crystal & space group & method & elastic stiffness C44 [GPa] \\
\hline
tetragonal Na$_2$SnF$_6$ & No. 136 & ML-r²SCAN & 15.1 \\